Estimated by a model fitted to DFT

According to ML-predicted r2SCAN+rVV10, tantalum monoboride (001) on potassium aurate (011) (remark: this method failed a lab check: work of separation) has an interface separation energy of 3.59 J m-2.
According to ML-predicted r2SCAN+rVV10, YNiSb(110) on hafnium trisulfide (001) has an interface separation energy of 1.16 J m-2.
At the ML-predicted r2SCAN+rVV10 level, yttrium antimonide (100) on ruthenium dioxide (110) shows an interface separation energy of 2.34 J m-2.
According to ML-predicted r2SCAN+rVV10, Fd-3m LuIr2(111) on Pnma GeS(100) (remark: this method failed a lab check: work of separation) has an interface separation energy of 2.09 J m-2.
At the ML-predicted r2SCAN+rVV10 level, rhenium(10-11) on phosphorus pentoxide (100) (remark: this method failed a lab check: work of separation) shows an interface separation energy of 0.54 J m-2.
At the ML-predicted r2SCAN+rVV10 level, tungsten monoboride (001) on antimony(0001) shows an interface separation energy of 1.38 J m-2.
According to ML-predicted r2SCAN+rVV10, Ta-terminated Ta2AlC(0001) (211 MAX structure) covered by iron(110) (remark: this method has passed no lab check, and failed one on pairs that react) has a work of interfacial separation per unit area of 5.1 J m-2.
At the ML-predicted r2SCAN+rVV10 level, Fd-3m Co3O4(100) on Cc Ga2Se3(010) shows an interface separation energy of 1.57 J m-2.
According to ML-predicted r2SCAN+rVV10, vanadium aluminum carbide (0001) on indium monotelluride (111) has an interface separation energy of 2.65 J m-2.
At the ML-predicted r2SCAN+rVV10 level, bismuth tantalate (110) on strontium zinc oxide (101) shows an interface separation energy of 1.25 J m-2.
According to ML-predicted r2SCAN+rVV10, trinickel boride (010) on silica(101) [P41212] (remark: this method failed a lab check: work of separation) has an interface separation energy of 2.29 J m-2.
According to ML-predicted r2SCAN+rVV10, Pm-3n W(111) on P-6m2 WN(0001) has an interface separation energy of 6.72 J m-2.
According to ML-predicted r2SCAN+rVV10, gold(100) on strontium carbonate (001) (remark: this method failed a lab check: work of separation) has an interface separation energy of 0.51 J m-2.
At the ML-predicted r2SCAN+rVV10 level, copper germanium telluride (101) on rubidium azide (100) (remark: this method failed a lab check: work of separation) shows an interface separation energy of 0.39 J m-2.
According to ML-predicted r2SCAN+rVV10, scandium monosulfide (100) on Nb4AlC3(0001) has an interface separation energy of 2.28 J m-2.
At the ML-predicted r2SCAN+rVV10 level, Ti2Se(010) on rhombohedral germanium telluride (11-20) (remark: this method failed a lab check: work of separation) shows an interface separation energy of 2.09 J m-2.
At the ML-predicted r2SCAN+rVV10 level, Pnma CoB(001) on Pm-3n Mo3Ge(100) shows an interface separation energy of 4.92 J m-2.
At the ML-predicted r2SCAN+rVV10 level, copper dialuminide (101) on titanium disilicide (111) [Fddd] shows an interface separation energy of 2.63 J m-2.
According to ML-predicted r2SCAN+rVV10, Ta-terminated ditantalum boride (001) (CuAl2 structure) covered by copper(001) (remark: this method has passed no lab check, and failed one on pairs that react) has a work of interfacial separation per unit area of 4.26 J m-2.
According to ML-predicted r2SCAN+rVV10, Fe3Al2Si4(010) on cadmium diphosphide (100) (remark: this method failed a lab check: work of separation) has an interface separation energy of 1.34 J m-2.
At the ML-predicted r2SCAN+rVV10 level, vanadium pentoxide (001) on lithium sulfide (111) shows an interface separation energy of 0.54 J m-2.
At the ML-predicted r2SCAN+rVV10 level, WC-terminated ditungsten carbide (110) (ζ-Fe2N structure) covered by cerium(111) (remark: this method has passed no lab check, and failed one on pairs that react) shows a work of interfacial separation per unit area of 4.27 J m-2.
At the ML-predicted r2SCAN+rVV10 level, yttrium phosphate (100) on lithium telluride (111) shows an interface separation energy of 0.55 J m-2.
According to ML-predicted r2SCAN+rVV10, tantalum diboride (0001) on CaSnF6(01-12) (remark: this method failed a lab check: work of separation) has an interface separation energy of 2.37 J m-2.